## Sc2NdCuAl2O9 [P-1], neutral O vacancy, O-rich
ML-r²SCAN results
formation energy: 1.83 eV

## NiHf2O5 [P-1], V(O) (q = 0), oxygen-rich environment
ML-r²SCAN results
formation energy: 5.59 eV

## HfW2O8 [C2/c], neutral O vacancy, O-rich
ML-r2SCAN+U results
formation energy: 4.65 eV

## B2 ScCo, V(Co) (q = 0), cobalt-rich environment
ML-r²SCAN results
formation energy: 1.15 eV

## NdCeN [Pnma], neutral N vacancy, N-rich
ML-r²SCAN results
formation energy: 3.97 eV

## Ni7AuGe8 [P-1], neutral Ge vacancy, Ge-rich
ML-r²SCAN results
formation energy: 1.23 eV

## KNa2CuAg2As2 [C2/m], V(Ag) (q = 0), silver-rich environment
ML-r²SCAN results
formation energy: 0.94 eV

## MgAg2Sb [P4/mmm], neutral Ag vacancy, Ag-rich
ML-r²SCAN results
formation energy: 0.03 eV

## C15H22N2 [P21], neutral C vacancy, C-rich
ML-r²SCAN results
formation energy: 0.11 eV

## Y2Te2Se [Ibam], V(Se) (q = 0), selenium-rich environment
ML-r2SCAN+rVV10 results
formation energy: 3.96 eV

## Zr3Sc16Ti2Ga24C35 [R-3m], neutral Ga vacancy, Ga-rich
ML-r²SCAN results
formation energy: 1.22 eV

## AgCuCdSiTe4 [I-4], V(Cu) (q = 0), copper-rich environment
ML-r2SCAN+rVV10 results
formation energy: 0.07 eV

## Rb2Zn2ThSeS4 [C2/c], V(Se) (q = 0), selenium-rich environment
ML-r2SCAN+rVV10 results
formation energy: 3.50 eV

## NbPtO3 [Pnma], V(O) (q = 0), oxygen-rich environment
ML-r2SCAN+U results
formation energy: 3.66 eV

## Rh2MnIn [P4/mmm], V(Mn) (q = 0), manganese-rich environment
ML-r²SCAN results
formation energy: 2.23 eV

## Nb2V5SiN [P-1], neutral V vacancy, V-rich
ML-r²SCAN results
formation energy: 2.45 eV

## Ca4MgPt5 [P4/mmm], V(Ca) (q = 0), calcium-rich environment
ML-r²SCAN results
formation energy: 2.97 eV

## Si5Ge5Sb6As6O50 [P-1], neutral O vacancy, O-rich
ML-r²SCAN results
formation energy: 2.22 eV

## NaNbO3 [R-3], V(Na) (q = 0), sodium-rich environment
ML-r²SCAN results
formation energy: 5.59 eV

## Ag8Pb3 [R-3m], neutral Ag vacancy, Ag-rich
ML-r²SCAN results
formation energy: 0.17 eV

## La2Dy2Ge6B2O21 [P-1], V(O) (q = 0), oxygen-rich environment
ML-r²SCAN results
formation energy: 3.29 eV

## HfCu4P4 [P-3m1], V(Cu) (q = 0), copper-rich environment
ML-r²SCAN results
formation energy: 0.51 eV

## TaOsC [P3], V(C) (q = 0), carbon-rich environment
ML-r²SCAN results
formation energy: 0.57 eV

## CsCrTe2 [R3m], V(Cr) (q = 0), chromium-rich environment
ML-r2SCAN+rVV10 results
formation energy: 2.67 eV

## Hf2NiPtC [P4/mmm], neutral Ni vacancy, Ni-rich
ML-r²SCAN results
formation energy: 1.66 eV

## AlGeTe3 [P-31m], V(Al) (q = 0), aluminum-rich environment
ML-r2SCAN+rVV10 results
formation energy: 3.26 eV

## MnLa7N8 [Fm-3m], V(Mn) (q = 0), manganese-rich environment
ML-r²SCAN results
formation energy: 2.48 eV

## MgPd2In [Fm-3m], V(Mg) (q = 0), magnesium-rich environment
ML-r²SCAN results
formation energy: 2.09 eV

## Mn3Zn6Si6Sn2Rh3 [Cc], neutral Zn vacancy, Zn-rich
ML-r²SCAN results
formation energy: 0.42 eV

## CoInZrS3 [Cmcm], neutral Zr vacancy, Zr-rich
ML-r2SCAN+rVV10 results
formation energy: 5.88 eV

## TmMn2Ge2 [I4/mmm], V(Ge) (q = 0), germanium-rich environment
ML-r²SCAN results
formation energy: 2.24 eV

## Zn4Ni5Se3O18 [C2/c], V(O) (q = 0), oxygen-rich environment
ML-r2SCAN+U results
formation energy: 2.09 eV